Surrogate-model predictions

Q: What does ML-predicted HSE06 hybrid DFT give for S at the O position paired with La at the Hf position (S<sub>O</sub>–La<sub>Hf</sub>) in zircon-type hafnium silicate?
A: The binding energy E<sub>b</sub> for La<sub>Hf</sub> (q = -1) + S<sub>O</sub> (q = -1) ⇌ (La<sub>Hf</sub>–S<sub>O</sub>) (q = -2) (energy released on pairing) is -0.02 eV.

Task: estimate the ML-estimated HSE06 hybrid DFT result for a Si antisite on the Ge site paired with As at the Si position (Si<sub>Ge</sub>–As<sub>Si</sub>) in zincblende Si<sub>0.5</sub>Ge<sub>0.5</sub> in No. 216 (chemically ordered alloy).
Answer: binding energy E<sub>b</sub> for E<sub>F</sub> at the VBM (energy released on pairing) 0.16 eV